To the reader: each result here is what a machine-learned model estimates the named functional would give, not a calculation or measurement. Some random noise has been added.

Property: binding energy (positive if they attract) (between neutral defects); system: a vacancy of O next to interstitial Fe in theta-Al2O3 (C2/m); estimated HSE06 hybrid DFT value: 3.5 eV.
Based on estimated HSE06 hybrid DFT, the binding energy (positive if they attract) (between neutral defects) for the Al$_{\mathrm{i}}$–Cu$_{\mathrm{i}}$ pair in cubic diamond (C) is estimated at 3.49 eV.
The estimated HSE06 hybrid DFT value of the neutral binding energy (referenced to the two isolated neutral defects, positive if pairing is favoured) for the first-neighbour pair formed by an extra O atom on the monolayer and the O-on-Mo substitution in single-layer MoTe2 is about 0.44 eV.
Applied to Cr_{i}-Cl_{C} in 3C-silicon carbide (F-43m), estimated HSE06 hybrid DFT gives the binding energy for neutral defects (positive if bound) as about 1.68 eV.
Modelling the Mo-Ti pair (Mo_i–Ti_C) in diamond (C) with estimated HSE06 hybrid DFT, one finds that the pairing energy (neutral pair from neutral constituents, positive if bound) is about 3.6 eV.
For a system consisting of an interstitial Ni atom complexed with P incorporated on the Zn sublattice (Ni_i–P_Zn) in zinc oxide (ZnO), the estimated HSE06 hybrid DFT binding energy of the complex (neutral pair from neutral constituents, positive means attraction) is about 1.9 eV.
In estimated HSE06 hybrid DFT, the binding energy (positive if they attract) (between neutral defects) associated with a vacancy of O next to Be on N's site in Si2N2O (Cmc21) is about 2.36 eV.
In this work, the Eb (neutral defects, energy cost of separating the pair) for the platinum-niobium pair (Ptᵢ–Nbᵢ) in sinoite (Si₂N₂O) at the estimated HSE06 hybrid DFT level is about 2.3 eV.
Within the estimated HSE06 hybrid DFT approximation, the association energy (neutral defects, positive if bound) for the (V_Cu–Ni_Cu) defect complex in Cu2O (Pn-3m, #224) takes the value 1.6 eV.
Estimated HSE06 hybrid DFT predicts the binding energy (positive if they attract) (between neutral defects) for a Mn-on-Ti substitution next to a Bi-on-Ti substitution in anatase TiO2 to be 3.4 eV.
Applied to an Ag–vacancy defect pair (Agᵢ–V_Zn) in zinc-blende ZnSe, estimated HSE06 hybrid DFT gives the pairing energy for neutral defects (positive if bound) as 3.6 eV.
The estimated HSE06 hybrid DFT result for the binding energy Eb (neutral defects, > 0 is attractive) of a lithium interstitial paired with a cobalt interstitial in 2H-WS2 (P63/mmc) is 1.1 eV.
Using estimated HSE06 hybrid DFT, we find that the pair binding energy (positive if bound) for neutral pair from neutral constituents for O-site Bi neighboring S in an interstitial position (Bi_O–Sᵢ) in cassiterite (SnO₂) is 1.8 eV.
Modelling a vacancy–Ag defect pair (V_B–Ag_B) in hexagonal boron nitride with estimated HSE06 hybrid DFT, one finds that the Eb (positive means attraction) for neutral pair from neutral constituents is 4.4 eV.
For Te on S's site next to Y on Zn's site in zinc-blende ZnS (F-43m), we find the estimated HSE06 hybrid DFT binding energy (positive if they attract) (between neutral defects) to be about 0.2 eV.
Question: For a substitutional Si impurity at the O site adjacent to a Ti interstitial in alpha-alumina, what is the pairing energy for neutral pair from neutral constituents (positive means attraction) in estimated HSE06 hybrid DFT? Answer: about 5.0 eV.
For a defect pair in single-layer WSe2 with a single Cl adatom next to the Na_W substitutional defect, we find the estimated HSE06 hybrid DFT pair binding strength (energy by which the neutral pair lies below its separate neutral constituents) to be 1.2 eV.
